Read every value below as a machine-learned estimate of what the stated method would give, not as a calculation or measurement. Some random noise has been added.

Surrogate HSE06 | a vacancy whose nearest neighbours include one C and one Zn in diamond cubic Si (Fd-3m) (remark: all defects neutral) | total binding energy | 2.1 eV
System: Fe on Ge's site next to Zn on Ge's site in zinc-blende SiGe (F-43m, an ordered alloy); functional: surrogate HSE06; binding energy (positive if they attract) (between neutral defects): 0.45 eV.
The surrogate HSE06 value of the E_bind for neutral defects (isolated defects minus complex) for substitutional fluorine adjacent to substitutional iron in Ge (germanium) is 1.62 eV.
Property: stepwise interstitial binding energy; system: aluminum at an interstitial site bound to a vacancy whose nearest neighbours include one C in Si-I (remark: all defects neutral); surrogate HSE06 value: 6.3 eV.
At the surrogate HSE06 level, the pair binding energy (neutral pair from neutral constituents, energy released on pairing) for Ag on Ge's site next to F on Ge's site in diamond-cubic Ge (Fd-3m) is 2.0 eV.
Using surrogate HSE06, we find that the interstitial trapping energy for diamond cubic silicon (Fd3̄m) containing interstitial fluorine attached to the vacancy-centred N2V cluster (remark: all defects neutral) is 2.8 eV.
Evaluating the binding energy (positive if they attract) (between neutral defects) for a Cl–W defect pair (Cl_Si–W_Si) in elemental silicon-I with surrogate HSE06 gives about 2.39 eV.
If surrogate HSE06 is used for an extra iron atom between lattice sites held at the Bi4V cluster in Ge (remark: all defects neutral), the resulting binding energy of the added interstitial is 0.5 eV.
For a system consisting of the Mn-Ta pair (Mn_{Si}–Ta_{Ge}) in zincblende SiGe (ordered alloy structure), the surrogate HSE06 Eb (isolated defects minus complex) for neutral pair from neutral constituents is 2.75 eV.
Evaluating the interstitial trapping energy (energy before capture minus energy after, neutral charge states throughout) for the Ti_i defect held at a vacant site bordered by two Zn in substitutional positions in diamond cubic Si with surrogate HSE06 gives 2.1 eV.
The table lists the surrogate HSE06 binding energy (positive if they attract) (between neutral defects) for the complex formed by copper replacing silicon and interstitial tantalum in zinc-blende Si$_{0.5}$Ge$_{0.5}$ (F-43m, an ordered alloy) as 2.3 eV.
